However they are worded, all statements below give machine-learned estimates of the named method's results, not calculations or measurements. Some random noise has been added.

With exchange and correlation described by ML-estimated r2SCAN, the segregation energy (negative when the best interface site is more stable than a site inside the semiconductor) for Se at a site normally held by Si at the Si(001) face beneath a layer of TaMoN (remark: an idealized interface) is -2.4 eV.
With the ML-estimated r2SCAN functional, the bulk-to-interface transfer energy (dopant energy at the best interface site minus that in the semiconductor) for an extra C atom between lattice sites at the amorphous Al0.6Si0.4O1.7/Si(001) interface (remark: an idealized interface; a learned potential made the glass) works out to -1.78 eV.
In ML-estimated r2SCAN, the segregation energy (dopant energy at the best interface site minus that inside the semiconductor) associated with an extra Al atom between lattice sites located at the Si(001)/K boundary (remark: an idealized interface) is about -1.66 eV.
If you need the segregation energy (minimum dopant energy over interface sites minus its energy within the semiconductor) for an interface between amorphous Dy0.9Si0.1O1.55 and SiGe(001) containing the Pd interstitial (remark: an idealized interface; a learned potential made the glass), ML-estimated r2SCAN gives -0.67 eV.
Within the ML-estimated r2SCAN approximation, the segregation energy (energy change on moving the dopant from inside the semiconductor to its most stable interface site) for the Pd3Pb/SiGe(001) heterointerface hosting the Au interstitial (remark: an idealized interface) takes the value -2.7 eV.
Within ML-estimated r2SCAN, the segregation energy (best interface site versus semiconductor bulk, negative values favour pile-up) for interstitial Ag at the interface of Si(001) with an overlayer of Hf4CuSi4 (relaxed from COD 7213544) (remark: an idealized interface) comes to about -2.4 eV.
In the ML-estimated r2SCAN description of substitutional Bi on the Si site in the interfacial region of W5Si3/Si(111) (remark: an idealized interface), the energy of segregation (dopant at the optimal interface site minus dopant in the semiconductor) is about -0.98 eV.
In the case of Zn on a host lattice site at the Si(001) face beneath a layer of amorphous Zn0.7Zr0.3O1.3 (remark: an idealized interface; a learned potential made the glass), the segregation energy (final minus initial energy as the dopant leaves the semiconductor interior for the best interface site) from ML-estimated r2SCAN is about -0.1 eV.
Modelling a single S atom replacing Si at the boundary between Si(110) and a film of Ti3Cu4 (remark: an idealized interface) with ML-estimated r2SCAN, one finds that the interfacial segregation energy is about -3.2 eV.
Checked the ML-estimated r2SCAN dopant segregation energy (positive if the dopant prefers the semiconductor interior to every interface site) for a single Te atom replacing Si at the interface between Ca5Ge3 (relaxed from COD 1525750) and Si(001) (remark: an idealized interface) and got -2.5 eV.
